# A fitted model's guesses for possibly hypothetical materials

compound & space group & theory & remark & result \\
\hline
Mg$_2$InO$_4$(111) surface & Fd$\bar{3}$m & ML-RPBE & - & DFT-RPBE OOH adsorption energy 3.31 eV \\
In$_2$Ge$_3$Sb$_2$ & Pc & ML-DFT-HSE06 & - & formation energy per atom -0.03 eV per atom \\
AlAsO$_4$(100) surface & P2$_1$/m & ML-r2SCAN+D4 & - & specific surface energy 0.64 J/m^2 \\
amorphous Si73Ni21B6 oxynitride with 51% N & - & ML-DFT-r2SCAN & a learned potential made the glass & DC dielectric constant 7.11 \\